Throughout this document, values are a machine-learned model's estimates of what the named functional would produce, not calculations or measurements. Some random noise has been added.

Property: binding energy (positive if they attract) (between neutral defects); system: a vacancy–Fe defect pair (v_Ga–Fe_Ga) in gallium antimonide; ML-predicted HSE06 value: 0.49 eV.
The ML-predicted HSE06 result for the association energy (energy released on pairing, with all species neutral) of the Cl-on-Se substitution directly beside the Na adatom in tungsten diselenide monolayer is 1.2 eV.
Note that the ML-predicted HSE06 binding energy (positive if they attract) (between neutral defects) for the Li–Ta complex (Li_i–Ta_i) in diamond-cubic germanium (Fd-3m, No. 227) is 0.6 eV.
For the association energy for neutral pair from neutral constituents (energy released on pairing) for Cr on Ge's site next to interstitial Pt in diamond-cubic Ge (Fd-3m), the ML-predicted HSE06 value is 1.8 eV.
For the segregation energy (final minus initial energy as the dopant leaves the semiconductor interior for the best interface site) of Cr at an interstitial site sitting between the NbPtSi film and the silicon(001) surface (remark: an idealized interface), ML-predicted r2SCAN yields about -1.5 eV.
The ML-predicted r2SCAN prediction for the segregation energy (energy change on moving the dopant from inside the semiconductor to its most stable interface site) of Li at an interstitial site at the interface of dinickel germanide on silicon(110) (remark: an idealized interface) is about -0.96 eV.
The ML-predicted HSE06 functional places the overall binding energy for a vacancy with one Mg and three Ga on neighbouring lattice sites in diamond-cubic Ge (Fd-3m) (remark: all defects neutral) at about 2.88 eV.
Density functional theory with ML-predicted r2SCAN puts the dopant segregation energy for the Mo_i defect at the boundary between silicon(001) and a film of Zr₀.₇La₀.₃O₁.₈₅ (remark: an idealized interface; a learned potential made the glass) at 0.0 eV.
